Rough figures, taken from calculations and perturbed at random

3C-SiC (F-43m), O on C's site next to interstitial H
functional: approximate HSE06
binding energy of the neutral pair: 2.41 eV

HfZrO4 (Pc), Ti-on-Hf substitution immediately neighbouring a single Sc atom replacing Hf, an ordered alloy
functional: approximate HSE06
binding energy for E_F pinned at the conduction band's bottom: -0.46 eV

polar orthorhombic HfO2, complex of zirconium replacing a hafnium atom and a V_Hf vacancy
functional: approximate HSE06
remark: Zr_Hf–v_Hf(0) has rearranged away from the named sites; the host may rearrange around Zr_Hf–v_Hf(0); Zr_Hf–v_Hf can rearrange into a lower defect; v_Hf(0) can rearrange into a lower defect; the host may rearrange around v_Hf(0); v_Hf can rearrange into a lower defect
energy lowering upon pairing, Zr_Hf(0) + v_Hf(0) → Zr_Hf–v_Hf(0): 0.31 eV